{"compound": "barium-arsenic-phosphorus glass (43 at.% Ba, 26 at.% As and 31 at.% P)", "method": "ML-r2SCAN+rVV10", "remark": "a learned potential made the glass", "elastic modulus [GPa]": 31.9}
{"compound": "glassy cobalt-iron-yttrium (49 at.% Co, 44 at.% Fe and 7 at.% Y)", "method": "ML-r²SCAN", "remark": "a learned potential made the glass; the modulus is about 15% above a fully relaxed glass's", "elastic modulus [GPa]": 133}
{"compound": "K/Zr-doped SiO2 glass (9 cation % K and 9 cation % Zr)", "method": "ML-r2SCAN+rVV10", "remark": "a learned potential made the glass", "elastic modulus [GPa]": 57}
{"compound": "amorphous Cu78Ta16La6", "method": "ML-r²SCAN", "remark": "a learned potential made the glass; the modulus is about 15% above a fully relaxed glass's", "elastic modulus [GPa]": 86}
{"compound": "antimony-tellurium-selenium glass (20 at.% Sb, 64 at.% Te and 16 at.% Se)", "method": "ML-r2SCAN+rVV10", "remark": "a learned potential made the glass", "elastic modulus [GPa]": 20.1}
{"compound": "Sr33B7.4Nb6O42.3N11.2 glass", "method": "ML-r2SCAN+rVV10", "remark": "a learned potential made the glass", "elastic modulus [GPa]": 53}
{"compound": "B-Al-Ge-P-O glass (cation ratio B:Al:Ge:P = 66:20:9:5)", "method": "ML-r2SCAN+rVV10", "remark": "a learned potential made the glass", "elastic modulus [GPa]": 40.7}
{"compound": "amorphous Zr34Nb26Sr26Y14 oxide", "method": "ML-r2SCAN+rVV10", "remark": "a learned potential made the glass", "elastic modulus [GPa]": 89}
{"compound": "amorphous Al88H12 at 2.735 g/cm³", "method": "ML-r2SCAN+rVV10", "remark": "a learned potential made the glass", "elastic modulus [GPa]": 135}
{"compound": "Si-Al-Li-Sr-O glass (cation ratio Si:Al:Li:Sr = 71:10:10:9)", "method": "ML-r2SCAN+rVV10", "remark": "a learned potential made the glass", "elastic modulus [GPa]": 66}
{"compound": "Zr-Nb-Ba-O glass (cation ratio Zr:Nb:Ba = 67:18:15)", "method": "ML-r2SCAN+rVV10", "remark": "a learned potential made the glass", "elastic modulus [GPa]": 103}
{"compound": "antimony-tellurium-selenium glass (8 at.% Sb, 55 at.% Te and 37 at.% Se)", "method": "ML-r2SCAN+rVV10", "remark": "a learned potential made the glass", "elastic modulus [GPa]": 18.0}